Surrogate-model predictions

wurtzite ZnO, Nb on the Zn site next to a Zn atom at an interstitial site; estimated HSE06; energy gain upon Nb_Zn(+1) + Zn_i(+2) + e⁻ → Nb_Zn–Zn_i(+2) -0.12 eV
α-Al2O3 (space group R-3c), Zn occupying one Al site with substitutional As on the O site as its nearest neighbour; ML-predicted HSE06 (remark: shallow levels aren't counted); transition level above valence band (+4/+3) 1.1 eV
Si, interstitial Mn atom with charge +3, diamond-cubic; surrogate HSE06; migration barrier 0.92 eV
rutile SnO2, nearest-neighbor pair of a V_Sn vacancy and a W_Sn substitution; surrogate HSE06 (remark: shallow levels aren't counted); ε(+2/+1) referenced to the valence band edge 0.72 eV
HfO2 (space group Pca21), Sc occupying one Hf site next to the Li-on-Hf substitution; ML-predicted HSE06 (remark: shallow levels aren't counted); ε(-1/-2) above the valence band maximum 1.46 eV
GeO2, +5 state of As in interstitial configuration, rutile; surrogate HSE06; migration barrier 1.21 eV
rhombohedral LaAlO3, nearest-neighbour configuration of a single N interstitial and Be substituting for Al; surrogate HSE06; charge-conserving binding energy for Be_Al(+1) + N_i(+2) → Be_Al–N_i(+3) 1.83 eV
hexagonal GaN, complex of Mo replacing a Ga atom and O in place of one N atom; ML-predicted HSE06 (remark: shallow levels aren't counted); charge transition level (+3/+2) below the conduction band minimum 2.43 eV
monoclinic ZrO2, single Mn interstitial with substitutional Ca on the Zr site as its nearest neighbour; ML-estimated HSE06 (remark: shallow levels aren't counted); (+1/0) level measured from the valence band maximum 2.42 eV
HfSiO4 (space group I41/amd), Ti on Hf's site next to interstitial N; ML-predicted HSE06; energy released by the reaction Ti_Hf(-1) + N_i(-1) → Ti_Hf–N_i(-2) 0.25 eV
α-quartz SiO2 (space group P3221), complex of germanium on the silicon site and lutetium at a silicon site; estimated HSE06 (remark: shallow levels aren't counted); E(+1/0) − E_VBM 0.78 eV
zinc-blende ZnSe, O substituting for Se paired with a Fe interstitial; ML-predicted HSE06; binding energy (positive if they attract) (between neutral defects) 0.27 eV
β-Ga2O3, nearest-neighbor pair of interstitial oxygen and a molybdenum atom occupying a gallium site; estimated HSE06 (remark: shallow levels aren't counted); transition level below conduction band (+3/+2) 3.03 eV
zircon, ZrSiO4, nearest-neighbour configuration of substitutional Cl on the O site and the P_Si substitutional defect; ML-estimated HSE06 (remark: shallow levels aren't counted); transition level above valence band (+2/0) 4.69 eV
C (space group Fd-3m), nearest-neighbour pair of F on the C sublattice and S on the C sublattice; ML-predicted HSE06; binding energy of the neutral pair 6.99 eV
Hf0.5Zr0.5O2 in hafnia's polar orthorhombic form, with Hf and Zr in alternate (001) planes, Mn substituting for Hf immediately neighbouring interstitial H; estimated HSE06; complex binding energy for total charge 0 0.56 eV
zinc-blende InP, F_P-V_P complex; ML-HSE06; binding energy (positive if they attract) (between neutral defects) 1.04 eV
alpha-SnO (space group P4/nmm), F on the O site paired with La on the Sn site; ML-HSE06; binding energy (positive if they attract) (F_O(+1) + La_Sn(+1) → F_O–La_Sn(+2)) -0.04 eV
germanium, O_i interstitial beside a nitrogen atom at an interstitial site; ML-estimated HSE06 (remark: shallow levels aren't counted); (+1/0) level measured from the valence band maximum 0.61 eV
4H-SiC (space group P63mc), Ag on C's site next to vanadium (V, which isn't a vacancy) on Si's site; ML-estimated DFT-HSE06 (remark: shallow levels aren't counted); transition level above valence band (+1/0) 0.82 eV
ZnTe (space group F-43m), La migration by the vacancy mechanism, zinc-blende, on Zn's site, paired with a vacancy of Zn, charge -1; ML-predicted HSE06; activation energy for migration 1.66 eV
bixbyite In2O3, nearest-neighbour configuration of the Sr_In substitutional defect and the Ti-on-In substitution; ML-predicted HSE06; complex binding energy, Sr_In(0) + Ti_In(+1) → Sr_In–Ti_In(+1) 0.42 eV
β-Si3N4, Ga on Si's site next to P on Si's site; ML-predicted HSE06; binding energy (positive if they attract) (Fermi level at the valence band's top) 0.27 eV
InGaZnO4, Ca_int with charge +2, ordered crystalline; ML-r2SCAN; hopping barrier for long-range diffusion 1.17 eV